{"formula": "stack of two TlSiTe3 monolayers", "xc": "ML-r2SCAN+rVV10", "remark": "this method failed a lab check", "interfacial work of separation [J m-2]": 0.307}
{"formula": "Cu2Fe3Ni2PtRh", "sg": "Amm2", "xc": "ML-DFT-r2SCAN", "heat of formation [eV/atom]": -0.10}